# Predictions of a model fitted to DFT

We ran ML-r²SCAN+rVV10 on the (111) surface of CoZr6Cl15 (space group Im-3m) and found that its γ_surf is 0.34 J/m2.

We ran ML-r²SCAN+rVV10 with HSE06 band edges on Tl(0001)/ZnF₂(110) and found that its n-type Schottky barrier is 0.62 eV.